Within ML-r2SCAN, Hf<sub>12</sub>Zr<sub>8</sub>Si<sub>3</sub>Ge<sub>2</sub>Pd<sub>5</sub> [C222<sub>1</sub>, #20] is found to have a minimum plasma frequency of 1.67 eV. Na6CaH8 [Fm-3m] was studied in ML-r²SCAN + SOC, where its valence-band spin-splitting strength α<sub>v</sub> equals 0.0000 eV Å. Within ML-r²SCAN+U, Ba<sub>2</sub>NiCr<sub>4</sub>O<sub>10</sub>Cl<sub>2</sub> [P-1, #2] (at 300 kelvin) is found to have a volumetric specific heat at constant volume of 2.17 MJ/(m³ K). Within ML-r²SCAN with HSE06 band edges, Ru vacancy in RuP2 [Pnnm] (in the growth that favours it most) (remark: further charges may be stable) is found to have a defect formation energy ΔH<sub>D</sub>,q (q = +2, E<sub>F</sub> = E<sub>V</sub>) of 2.46 eV. K<sub>3</sub>Co<sub>2</sub>F<sub>7</sub> [Cmmm, #65] was studied in ML-r²SCAN+U+rVV10, where its spacing between the uppermost valence band and the next one of like spin equals 0.004 eV. Ca2VO4Cl [Pbcm] (at 300 K) was studied in ML-r2SCAN, where its κ<sub>L</sub> along c equals 1.88 W/m-K. the junction between Ga<sub>0.875</sub>Al<sub>0.125</sub>As and In<sub>0.1875</sub>Al<sub>0.75</sub>Ga<sub>0.0625</sub>As<sub>0.9375</sub>Sb<sub>0.0625</sub>, (001) orientation, at the in-plane lattice constant of In<sub>0.375</sub>Ga<sub>0.625</sub>As was studied in ML-HSE06 + SOC, where its estimated bandgap of In<sub>0.1875</sub>Al<sub>0.75</sub>Ga<sub>0.0625</sub>As<sub>0.9375</sub>Sb<sub>0.0625</sub> equals 1.79 eV. La<sub>4</sub>Ga<sub>3</sub>GeIr<sub>2</sub> [C2/m, #12] was studied in ML-r2SCAN, where its worst-axis resistivity scaling figure of merit ρ<sub>0</sub> × λ equals 36.0 ×10⁻¹⁶ Ω m².